A fitted model's guesses

magnesium metaphosphate (MgP2O6) in #15
functional: ML-DFT-r2SCAN
Fröhlich α (electrons): 2.0

Ca16Mn24O48Se3Cl in #216
functional: ML-DFT-r2SCAN
cohesive energy: 5.2 eV atom⁻¹

La2CuMg3Zn4 in P-4m2
functional: ML-DFT-r2SCAN
interconnect figure of merit ρλ: 14 ×10⁻¹⁶ Ω m²

Na3NbO4 in Pnma
functional: ML-HSEsol
estimated smallest direct gap: 5.8 eV

Ga7BP8 in #216
functional: ML-r²SCAN+rVV10
vibrational free energy F_vib at T = 100 K: 50 meV per atom

La2VGa3PdAu in #9
functional: ML-DFT-r2SCAN
RMS Fermi velocity: 2.5 ×10⁵ m/s

gallium fluoride (GaF3) in #167, at 300 K
functional: ML-DFT-r2SCAN
heat-capacity-weighted anharmonic linewidth (% of frequency): 1.9

GaInBr2Cl in P21/m
functional: ML-r²SCAN+U+rVV10 shifted to the HSE06 gap
estimated optical absorption onset relative to Eg: 0.15 eV